Estimated by a model fitted to DFT

estimated r2SCAN run on SiC, Ca in interstitial configuration, q = +2, 3C finished: migration energy = 2.27 eV